{"formula": "phosphorus(V) oxide", "sg": "P2_12_12_1", "case": "at a temperature of 300 K", "xc": "ML-DFT-r2SCAN", "lattice contribution to the thermal diffusivity [mm²/s]": 2.62}
{"formula": "Mg2Sb2O7", "sg": "P-42_1m", "case": "at a temperature of 300 K", "xc": "ML-DFT-r2SCAN", "lattice contribution to the thermal diffusivity [mm²/s]": 4.2}
{"formula": "K2LaPO4", "sg": "Pnma", "case": "at 300 K", "xc": "ML-DFT-r2SCAN", "lattice contribution to the thermal diffusivity [mm²/s]": 0.69}
{"formula": "Sr3AlO4F", "sg": "I4/mcm", "case": "at a temperature of 300 K", "xc": "ML-DFT-r2SCAN", "lattice contribution to the thermal diffusivity [mm²/s]": 0.73}
{"formula": "sodium stannite", "sg": "Pmn2_1", "case": "at a temperature of 300 K", "xc": "ML-r2SCAN+U", "lattice contribution to the thermal diffusivity [mm²/s]": 1.37}
{"formula": "FrNiF3", "sg": "P6_3/mmc", "case": "at a temperature of 300 K", "xc": "ML-r2SCAN+U", "lattice contribution to the thermal diffusivity [mm²/s]": 1.62}
{"formula": "SnCF8", "sg": "P21/c", "case": "at 300 K", "xc": "ML-DFT-r2SCAN", "lattice contribution to the thermal diffusivity [mm²/s]": 0.386}
{"formula": "Ba3TiO5", "sg": "R3c", "case": "at a temperature of 300 K", "xc": "ML-r2SCAN+U", "lattice contribution to the thermal diffusivity [mm²/s]": 0.67}
{"formula": "Ba2AsCl", "sg": "R-3m", "case": "at a temperature of 300 K", "xc": "ML-r2SCAN+rVV10", "lattice contribution to the thermal diffusivity [mm²/s]": 1.93}
{"formula": "Ca2NiFeSi4O12", "sg": "C2/m", "case": "at 300 K", "xc": "ML-r2SCAN+U", "lattice contribution to the thermal diffusivity [mm²/s]": 2.18}
{"formula": "RbCuO", "sg": "I4/mmm", "case": "at 300 K", "xc": "ML-DFT-r2SCAN", "lattice contribution to the thermal diffusivity [mm²/s]": 1.14}
{"formula": "SrMgAsH", "sg": "P6_3mc", "case": "at a temperature of 300 K", "xc": "ML-DFT-r2SCAN", "lattice contribution to the thermal diffusivity [mm²/s]": 4.2}
{"formula": "Ni3(GaO3)2", "sg": "Pnnm", "case": "at a temperature of 300 K", "xc": "ML-r2SCAN+U", "lattice contribution to the thermal diffusivity [mm²/s]": 4.0}
{"formula": "Ba2Cu2C2Br3ClO6", "sg": "Ibam", "case": "at 300 K", "xc": "ML-DFT-r2SCAN", "lattice contribution to the thermal diffusivity [mm²/s]": 0.41}
{"formula": "BaCuTa2O7", "sg": "P-1", "case": "at a temperature of 300 K", "xc": "ML-DFT-r2SCAN", "lattice contribution to the thermal diffusivity [mm²/s]": 1.74}
{"formula": "Rb2W3O9(TeO3)", "sg": "P31c", "case": "at a temperature of 300 K", "xc": "ML-DFT-r2SCAN", "lattice contribution to the thermal diffusivity [mm²/s]": 0.57}
{"formula": "Cs2Hf2O5", "sg": "Pnna", "case": "at a temperature of 300 K", "xc": "ML-DFT-r2SCAN", "lattice contribution to the thermal diffusivity [mm²/s]": 0.83}
{"formula": "RbY2AgS4", "sg": "Cmcm", "case": "at 300 K", "xc": "ML-DFT-r2SCAN", "lattice contribution to the thermal diffusivity [mm²/s]": 1.38}
{"formula": "Co2Sn3F10", "sg": "P4_2/mmc", "case": "at a temperature of 300 K", "xc": "ML-DFT-r2SCAN", "lattice contribution to the thermal diffusivity [mm²/s]": 0.46}
{"formula": "CaTiCl6", "sg": "R-3", "case": "at a temperature of 300 K", "xc": "ML-r2SCAN+U+rVV10", "lattice contribution to the thermal diffusivity [mm²/s]": 0.71}
{"formula": "ZnGeF4", "sg": "P2/m", "case": "at a temperature of 300 K", "xc": "ML-DFT-r2SCAN", "lattice contribution to the thermal diffusivity [mm²/s]": 0.62}
{"formula": "barium diselenide", "sg": "C2/m", "case": "at a temperature of 300 K", "xc": "ML-r2SCAN+rVV10", "lattice contribution to the thermal diffusivity [mm²/s]": 1.44}
{"formula": "Sn4O(PO4)2", "sg": "P1", "case": "at 300 K", "xc": "ML-DFT-r2SCAN", "lattice contribution to the thermal diffusivity [mm²/s]": 0.52}
{"formula": "Sr4SnSe5", "sg": "I4", "case": "at a temperature of 300 K", "xc": "ML-DFT-r2SCAN", "lattice contribution to the thermal diffusivity [mm²/s]": 2.13}